Properties predicted by machine learning for possibly hypothetical materials.

[ML-DFT (r2SCAN)] Sn3Ta/amorphous HfSiO4 interface (remark: a learned potential made the glass; this method failed a lab check): effective gate work function φm,eff = 4.5 eV
[ML-DFT (r2SCAN)] crystalline MoAlN2 on amorphous Al2O3 with 2 O/nm² between them (remark: a learned potential made the glass; this method failed a lab check): effective gate work function φm,eff = 4.1 eV
[ML-DFT (r2SCAN)] Co3Ti/amorphous HfSiO4 interface (remark: a learned potential made the glass; this method failed a lab check): effective gate work function φm,eff = 4.3 eV
[ML-DFT (r2SCAN)] MoNb/amorphous HfO2 interface (remark: a learned potential made the glass; this method failed a lab check): effective gate work function φm,eff = 3.8 eV
[ML-DFT (r2SCAN)] largely disordered Al3Cu/amorphous SiO2 interface (remark: a learned potential made the glass; this method failed a lab check): effective gate work function φm,eff = 3.8 eV
[ML-DFT (r2SCAN)] VW/amorphous HfO2 interface (remark: a learned potential made the glass; this method failed a lab check): effective gate work function φm,eff = 3.8 eV
[ML-DFT (r2SCAN)] La3Mg on amorphous Al2O3 with 4.5 O/nm² between them (remark: a learned potential made the glass; this method failed a lab check): effective gate work function φm,eff = 3.2 eV
[ML-DFT (r2SCAN)] Be3Ti on amorphous HfSiO4 (remark: a learned potential made the glass; this method failed a lab check): effective gate work function φm,eff = 3.9 eV
[ML-DFT (r2SCAN)] Mo3Ta on amorphous ZrO2 with 4.5 O/nm² between them (remark: a learned potential made the glass; this method failed a lab check): effective gate work function φm,eff = 4.1 eV
[ML-DFT (r2SCAN)] ZrNi on amorphous ZrO2 (remark: a learned potential made the glass; this method failed a lab check): effective gate work function φm,eff = 3.7 eV
[ML-DFT (r2SCAN)] Pb3Ti/amorphous HfO2 interface (remark: a learned potential made the glass; this method failed a lab check): effective gate work function φm,eff = 3.8 eV
[ML-DFT (r2SCAN)] W3Co/amorphous HfSiO4 interface, interfacial oxygen 2 nm⁻² (remark: a learned potential made the glass; this method failed a lab check): effective gate work function φm,eff = 4.5 eV